This document contains no calculations or measurements, only machine-learned estimates of what each named method would give. Some random noise has been added.

Our ML-predicted r2SCAN+rVV10 estimate of the relaxed adhesion energy (work per area to split the interface, minimized over which surface keeps the impurity) for the Au(111)/Re-ended rhenium diboride-type ReB2(0001) stack with 2.0 atoms/nm² of Cl between the layers (remark: this method has passed no lab check, and failed one on pairs that react) is about 1.7 J/m2.
The ML-predicted r2SCAN relaxed work of separation (cost per unit area of detaching the film, with the impurity on the more favourable face) for an interface holding C at 0.56 monolayer coverage between Ru(0001) and B-ended VB2(0001) (aluminium diboride structure) (remark: not checked against measurements) is 3.2 J/m2.
ML-predicted r2SCAN | an interface holding Cr at a coverage of 3/4 ML between CoAl(110) and V-ended VB2(0001) (aluminium diboride structure) (remark: not checked against measurements) | work of separation | 4.5 J/m2
For Al(001) in contact with ζ-Fe2N-type Mo2C(110) across an interface containing O at a coverage of 0.94 ML (remark: not checked against measurements), the relaxed work of separation (impurity left on the energetically preferred surface) expected from ML-predicted r2SCAN is 1.2 J/m2.
For a system consisting of the interface between Pt(111) and spinel-type MgGa2O4(001) containing a sheet density of 3.6e14 B atoms per cm² (remark: not checked against measurements), the ML-predicted r2SCAN work of separation (relaxed, with the impurity staying on whichever surface gives the lower energy) is about 1.36 J/m2.
ML-predicted r2SCAN+rVV10 puts the relaxed separation energy per unit area for a layer of TiN(001) on a substrate of rock salt-type TaN(110) with S at a coverage of 0.17 ML sandwiched between them (remark: this method has passed no lab check, and failed one on pairs that react) at 0.7 J/m².
Q: What is the ML-predicted r2SCAN work of separation after relaxation for the Au(001)-on-Ga2O3(010) (β-gallia structure) interface carrying C at a dose of 5.8e14 cm^-2 (remark: not checked against measurements)? A: 0.5 J/m2.
In the case of the Ta(110)/Ti-ended Mn5Si3-type Ti5Si3(0001) stack with B at a coverage of 1.00 ML between the layers (remark: this method has passed no lab check, and failed one on pairs that react), the impurity-modified work of separation from ML-predicted r2SCAN+rVV10 is 5.5 J/m2.
